Surrogate-model predictions

We ran estimated HSE06 on the W-on-Hf substitution and C at a site normally held by O on neighbouring sites in m-HfO2 and found that its neutral-state association energy is 3.41 eV.
We ran surrogate HSE06 on vanadium at an interstitial site complexed with Mn at an interstitial site in 3C-silicon carbide in No. 216 and found that its binding energy E<sub>b</sub> for Fermi energy at the conduction band edge (positive means attraction) is 1.52 eV.
We ran ML-estimated HSE06 on Li on Al's site next to interstitial Li in wurtzite AlN in P63mc and found that its binding energy (positive if they attract) (Fermi level at the conduction band's bottom) is 1.85 eV.
We ran surrogate r2SCAN on Fe atom at an interstitial site [+3] in HfZrO4 in Pc (ordered ferroelectric) and found that its migration barrier is 2.52 eV.
When N substituting for O next to a Cr atom at an interstitial site in α-Al2O3 in R-3c is calculated with ML-HSE06 (remark: shallow levels aren't counted), the +5/+4 level, VBM-referenced is 0.14 eV.